{"formula": "CHf₈N₇", "sg": "Fm3̄m, No. 225", "xc": "ML-r2SCAN, from the Fermi surface", "mean intraband plasma frequency [eV]": 7.0}
{"formula": "F₄₈MnSn₈Sr₇", "sg": "Fm3̄m, No. 225", "xc": "ML-r2SCANh", "high-frequency dielectric constant ε∞": 1.9}
{"formula": "interface between lanthanum(111) and tantalum disilicide (0001) (C40 structure)", "xc": "ML-r2SCAN+rVV10", "remark": "this method failed a lab check", "reversible work per unit area to separate the interface into two free surfaces [J/m^2]": 3.0}
{"formula": "Sr2TiO3F2", "sg": "P4/nmm", "case": "Ca on Sr's site, in the growth that favours it most", "xc": "ML-r2SCAN with HSE06 band edges", "remark": "further charges may be stable", "defect formation energy with EF halfway between the VBM and CBM [eV]": 0.3}
{"formula": "amorphous Sb₀.₅₁Te₀.₂₉Ge₀.₁S₀.₁", "xc": "ML-r2SCAN with HSE06's shift", "remark": "a learned potential made the glass; this method failed a lab check", "predicted band gap energy by the Tauc method [eV]": 0.4}
{"formula": "GaInO₄Zn", "sg": "Cmcm, No. 63", "case": "point defect Al_In", "xc": "ML-HSE06", "remark": "further charges may be stable", "trap level Et − Ev (+1/0) [eV]": 0.4}
{"formula": "Al₃InSb₄", "sg": "P4̄3m, No. 215", "case": "one aluminum and one indium atom with their lattice sites swapped, charge: 0", "xc": "ML-r2SCAN+rVV10", "site-exchange energy for two neighboring atoms [eV]": -0.1}
{"formula": "FeH₄K₂NiO₂₃P₇", "sg": "P1, No. 1", "case": "interstitial hydrogen diffusion, ion charge: 1, path: the easiest", "xc": "ML-HSE06 on a learned potential's paths", "barrier height for migration [eV]": 0.6}
{"formula": "RhSe₂TeY₄", "sg": "P2/m, No. 10", "xc": "ML-r2SCAN+rVV10", "K0 [GPa]": 71}
{"formula": "CsLi3F4", "sg": "Cmcm", "xc": "ML-r2SCAN", "mh* [m0]": 5}
{"formula": "fcc Au", "case": "isolated Rh impurity", "xc": "ML-r2SCAN", "solution energy relative to the elemental solute [eV]": 0.5}
{"formula": "Ba6Fe3Co12Pd9Au2", "sg": "P4/mmm", "xc": "ML-r2SCAN", "formation energy [eV per atom]": -0.1}
{"formula": "amorphous silicon magnesium yttrium oxynitride (Si₀.₈₉Mg₀.₀₇Y₀.₀₄O₀.₉₇₅N₀.₆₂₃)", "xc": "an ML model of a learned potential", "mass density (ρ) [g cm⁻³]": 2.8}
{"formula": "I41/amd Sn(101) on P21/c Ca3WSe6(10-1)", "xc": "ML-r2SCAN+rVV10", "remark": "this method failed a lab check", "work per unit area to separate the interface into two free surfaces [J/m^2]": 0.6}
{"formula": "NaCaNi6Au2B2", "sg": "P6/mmm", "case": "(10-11) surface", "xc": "ML-r2SCAN", "vacuum work function [eV]": 3.9}
{"formula": "Ag₄InSc₅", "sg": "P4/mmm, No. 123", "xc": "ML-r2SCAN", "predicted energy gap [eV]": 0.0}
{"formula": "Ba₄PdPt", "sg": "C2/m, No. 12", "case": "(100) face", "xc": "ML-r2SCAN", "vacuum work function [eV]": 2.5}
{"formula": "As₃Ga₄P", "sg": "P4̄3m, No. 215", "case": "point defect Bᵢ, in the growth that favours it most", "xc": "ML-r2SCAN with HSE06 band edges", "remark": "further charges may be stable", "defect formation energy with EF halfway between the VBM and CBM [eV]": 4.4}
{"formula": "Ag₃Co₇", "sg": "P4₁32, No. 213", "xc": "ML-r2SCAN", "K0 [GPa]": 152}
{"formula": "Ce₃N₄", "sg": "R3̄m, No. 166", "case": "(011̄5) face", "xc": "ML-r2SCAN", "ionization energy [eV]": 4.0}
{"formula": "Al3Cu2Ag3B2S10", "sg": "I-42d", "case": "Ag migration by the interstitial mechanism, charge: 1, path: the easiest", "xc": "ML-r2SCAN on a learned potential's paths", "barrier height for migration [eV]": 0.1}
{"formula": "BO₃Rh", "sg": "R3̄c, No. 167", "case": "(0001) face, from the bulk band edges", "xc": "ML-r2SCAN", "ionization energy [eV]": 5.7}
{"formula": "N₃₄Nb₃₁PPbTi₅", "sg": "Amm2, No. 38", "xc": "ML-r2SCAN", "K0 [GPa]": 300}
{"formula": "Sn5STe4", "sg": "R3m", "case": "(11-20) surface", "xc": "ML-r2SCAN+rVV10", "surface energy γ [J/m^2]": 0.4}
{"formula": "FeGa₄Ru₃", "sg": "P6̄, No. 174", "xc": "ML-r2SCAN", "formation energy [eV per atom]": -0.2}
{"formula": "iridium ditelluride–single-layer platinum diselenide interface", "xc": "ML-r2SCAN+rVV10", "unrelaxed W_sep [J/m^2]": 0.4}
{"formula": "Cl₂Hf₃Nd₂O₈", "sg": "Pbcn, No. 60", "xc": "ML-r2SCAN+rVV10", "elastic shear modulus [GPa]": 46}
{"formula": "lorenzenite (Na₂O₉Si₂Ti₂)", "case": "vacancy-mediated titanium self-diffusion, ion charge: 2, path: the easiest", "xc": "ML-HSE06 on a learned potential's paths", "barrier height for migration [eV]": 1.8}
{"formula": "Ni3In2Sn", "sg": "P63/m", "xc": "ML-r2SCAN", "elastic shear modulus [GPa]": 57}
{"formula": "GeN₃Ta", "sg": "Cc, No. 9", "xc": "ML-r2SCAN", "high-frequency dielectric constant ε∞": 5.9}
{"formula": "nickel monosilicide gate on amorphous hafnium oxide", "xc": "ML-r2SCAN", "remark": "a learned potential made the glass", "rigid work of separation [J/m^2]": 1.6}
{"formula": "Co₄FeO₁₆Rh₄Sr₃", "sg": "P1, No. 1", "xc": "ML-r2SCAN+U", "elastic shear modulus [GPa]": 47}